Machine-learning estimates, not calculations

compound  functional  remark  interfacial work of separation [J/m²]
cubic Ni(110) on cubic ZnTe(110)  ML-predicted r²SCAN+rVV10  this method failed a lab check: work of separation  2.23
P63/mmc Hf(0001) on Fm-3m HfC(100)  ML-predicted r²SCAN+rVV10  -  3.16
tetragonal TaP(101) on TiO2(101) (I41/amd)  ML-predicted r²SCAN+rVV10  this method failed a lab check: work of separation  0.96
cubic MgAg(100) on tetragonal CoPt(100)  ML-predicted r²SCAN+rVV10  -  3.39
CuPd(110) on MgO(110) (rock salt structure)  ML-predicted r²SCAN+rVV10  this method failed a lab check: a work of adhesion's change between two substrates  2.01
tetragonal RuO2(101) on cubic Ta(111)  ML-predicted r²SCAN+rVV10  -  5.49
cubic RhSi(100) on orthorhombic ScAlN2(010) [wurtzite (10-10)]  ML-predicted r²SCAN+rVV10  this method failed a lab check: work of separation  2.16
tetragonal Pd4Se(110) on hexagonal MnAs(10-10)  ML-predicted r²SCAN+rVV10  -  2.57
Pm-3n V3Sb(110) on Pm-3m ScPt3(111)  ML-predicted r²SCAN+rVV10  -  4.71
Hf-terminated HfB2(0001) with an Ir(111) overlayer  ML-predicted r²SCAN+rVV10  this method has passed no lab check, and failed one on pairs that react  6.21
hexagonal Hf3Al3C5(0001) on hexagonal CdSe(0001)B  ML-predicted r²SCAN+rVV10  this method failed a lab check: work of separation  1.98
orthorhombic PdGe(011) on cubic ScSb(100)  ML-predicted r²SCAN+rVV10  -  1.16
cubic Pb(111) on rhombohedral RbTbSe2(10-14)  ML-predicted r²SCAN+rVV10  this method failed a lab check: work of separation  0.41
rutile-type SiO2(100) with a Cu(001) overlayer  ML-predicted r²SCAN+rVV10  this method failed a lab check: a work of adhesion's change between two substrates  0.46
P42/mnm IrO2(100) on P6/mmm ThNi2(0001)  ML-predicted r²SCAN+rVV10  -  5.34
rhombohedral NaRhO2(0001) on orthorhombic BiGaO3(001)  ML-predicted r²SCAN+rVV10  -  0.81